Estimates for ideal, clean interfaces

surrogate r2SCAN+rVV10 predicts that TaN(10-11) (P-6m2) on an AuSn(0001) substrate has a work of separation of 3.2 J/m². surrogate r2SCAN+rVV10 predicts that Bi2O2Se(112) on an AgCd2GaS4(110) substrate has a work of separation of 0.5 J/m². surrogate r2SCAN+rVV10 predicts that Nb3Pt(111) on a Ho(0001) substrate has a work of separation of 3.8 J/m². surrogate r2SCAN+rVV10 predicts that Tl2PtCl6(111) on a hexagonal BN(0001) substrate has a work of separation of 0.4 J/m².